ML estimates for possibly hypothetical materials (not calculations).

WTa₃Sr₃N₃O₉ (I4/mcm, #140) was studied in ML-HSE06 hybrid DFT, where its formation enthalpy equals -2.49 eV/atom. Ti2InN (P21) was studied in ML-r2SCAN meta-GGA, where its formation enthalpy equals -1.11 eV/atom. Ta₄Fe₃C₈ (C2/m, #12) was studied in ML-r2SCAN meta-GGA, where its formation enthalpy equals -0.14 eV/atom. SrZnSe2 (P-4m2) was studied in ML-r²SCAN+rVV10, where its formation enthalpy equals -1.41 eV/atom.